Estimates for ideal, clean interfaces

## tetragonal TiAl (110)/orthorhombic ZnSb (100)
ML-estimated r2SCAN+rVV10 results
remark: this method failed a lab check: work of separation
work of interfacial separation: 1.69 J/m2

## cubic CdF2 (111)/monoclinic Y2GeO5 (20-1)
ML-estimated r2SCAN+rVV10 results
work of interfacial separation: 1.45 J/m2

## orthorhombic Cr3C2 (001)/rhombohedral Ba2NF (10-14)
ML-estimated r2SCAN+rVV10 results
remark: this method failed a lab check: work of separation
work of interfacial separation: 1.88 J/m2

## Pt(111) on Ti2N(110) (anti-rutile structure)
ML-estimated r2SCAN+rVV10 results
remark: this method has passed no lab check, and failed one on pairs that react
work of separation (WoS): 4.89 J/m2

## cubic Al (110)/orthorhombic PtGe2 (110)
ML-estimated r2SCAN+rVV10 results
work of interfacial separation: 1.84 J/m2

## orthorhombic Ta5B6 (010)/cubic MgAg (100)
ML-estimated r2SCAN+rVV10 results
work of interfacial separation: 3.34 J/m2

## tetragonal ZrSiSe (001)/cubic Yb (100)
ML-estimated r2SCAN+rVV10 results
work of interfacial separation: 1.77 J/m2

## cubic FeNi3 (111)/hexagonal YCo5 (0001)
ML-estimated r2SCAN+rVV10 results
work of interfacial separation: 4.42 J/m2

## orthorhombic ZrSi2 (021)/tetragonal NbP (001)
ML-estimated r2SCAN+rVV10 results
work of interfacial separation: 3.58 J/m2

## SiC (110) (zinc blende type) with a Cr (110) overlayer
ML-estimated r2SCAN+rVV10 results
remark: this method failed its lab check
work of separation (WoS): 3.85 J/m2

## cubic Pd (110)/cubic Na (110)
ML-estimated r2SCAN+rVV10 results
work of interfacial separation: 1.91 J/m2

## Pm-3m NbIr3(111) on P-3m1 TiSe2(0001)
ML-estimated r2SCAN+rVV10 results
work of interfacial separation: 1.61 J/m2

## cubic HoTe (100)/hexagonal ZrB2 (10-11)
ML-estimated r2SCAN+rVV10 results
work of interfacial separation: 1.65 J/m2

## tetragonal Ti2N (111)/orthorhombic Hf3AlN (001)
ML-estimated r2SCAN+rVV10 results
work of interfacial separation: 3.67 J/m2

## tetragonal Hf3Si2 (100)/cubic Pt (111)
ML-estimated r2SCAN+rVV10 results
work of interfacial separation: 5.59 J/m2

## Pm-3m ZrRu(100) on Cmcm VB(010)
ML-estimated r2SCAN+rVV10 results
work of interfacial separation: 5.45 J/m2